Estimated by a model fitted to DFT

1. R-3m PdCoO2(0001) on Pm-3m Ca3PN(110): ML-predicted r²SCAN+rVV10 (remark: this method failed a lab check: work of separation) W_sep 3.01 J m⁻²